Surrogate-model predictions

| formula | functional | remark | work of separation [J m-2] |
|---|---|---|---|
| Fd-3m NdMg2(100) on P4/nmm LaCuOS(001) | ML-estimated r2SCAN+rVV10 | this method failed a lab check: work of separation | 2.13 |
| rhombohedral perovskite-type LaAlO3(10−10)–Sb(0001) interface | ML-estimated r2SCAN+rVV10 | this method failed a lab check: a work of adhesion's change between two substrates | 0.36 |